Within ML-r2SCAN+rVV10, the rock salt-type NbC(001)–La(111) interface (remark: this method failed a lab check) is found to have a work of separation W_sep of 2.40 J/m2.
the fluorite-type ThO₂(110)–W(110) interface was studied in ML-r2SCAN+rVV10 (remark: this method failed a lab check), where its work of separation W_sep equals 1.48 J/m2.
Within ML-r2SCAN+rVV10, the baryte-type BaSO₄(001)–Cr(110) interface (remark: this method failed a lab check) is found to have a work of separation W_sep of 0.65 J/m2.
Within ML-r2SCAN+rVV10, the bixbyite-type Sc₂O₃(110)–Bi(0001) interface (remark: this method failed a lab check) is found to have a work of separation W_sep of 0.42 J/m2.
the caesium chloride-type RuSi(110)–Al₃Sc(111) interface was studied in ML-r2SCAN+rVV10 (remark: this method failed a lab check), where its work of separation W_sep equals 2.92 J/m2.
the X2 oxyorthosilicate-type Y₂SiO₅(001)–NiAl(110) interface was studied in ML-r2SCAN+rVV10 (remark: this method failed a lab check), where its work of separation W_sep equals 1.10 J/m2.
the scheelite-type BaWO₄(101)–Al(111) interface was studied in ML-r2SCAN+rVV10 (remark: this method failed a lab check), where its work of separation W_sep equals 0.49 J/m2.
Within ML-r2SCAN+rVV10, the rutile-type MgF₂(100)–Bi(0001) interface (remark: this method failed a lab check) is found to have a work of separation W_sep of 0.19 J/m2.
the ThH2-type Pt₂Si(112)–RuAl(110) interface was studied in ML-r2SCAN+rVV10 (remark: this method failed a lab check), where its work of separation W_sep equals 3.75 J/m2.
the CrB-type VB(111)–Bi(0001) interface was studied in ML-r2SCAN+rVV10 (remark: this method failed a lab check), where its work of separation W_sep equals 1.24 J/m2.
Mo(110) on LaInO3(100) (orthorhombic perovskite structure) was studied in ML-r2SCAN+rVV10 (remark: this method failed a lab check), where its work of separation W_sep equals 2.73 J/m2.
the rutile-type SnO₂(101)–K(110) interface was studied in ML-r2SCAN+rVV10 (remark: this method failed a lab check), where its work of separation W_sep equals 1.56 J/m2.